ML-rev-vdW-DF2 gives AuCl4Li (space group C2/c) a predicted band gap of 1.47 eV.